amorphous Ge44As15Se41
functional: ML-r²SCAN
remark: a learned potential made the glass
static dielectric constant: 18

cubic Ni3Ge (100)/monoclinic TaON (100) interface
functional: ML-r²SCAN+rVV10
remark: this method failed a lab check
work of separation: 2.4 J/m²

CoAl (110) deposited on corundum-structured Ga2O3 (01−12)
functional: ML-r²SCAN+rVV10
remark: this method failed a lab check
work of separation: 1.9 J/m²

Tm contact to ZnO (10-10)
functional: ML-r²SCAN with HSE06 band edges
remark: this method failed a lab check; 4f levels left out
electron barrier: -0.1 eV

Si0.6Zn0.4O1.6/MoTe2 monolayer insulator-semiconductor interface
functional: ML-r²SCAN with hybrid band edges
remark: a learned potential made the glass; this method failed a lab check
electron barrier: 1.3 eV

VGeGaP2 (space group Pmmn)
functional: ML-r²SCAN
bulk modulus: 109 GPa

bismuth antimonate (space group F-43m), at a temperature of 300 K
functional: ML-r²SCAN
isotopically pure lattice thermal conductivity: 2.3 W/(m K)

a-Si25.6La11O55.2N8.3
functional: ML-r²SCAN+rVV10
remark: a learned potential made the glass
Young's modulus: 83 GPa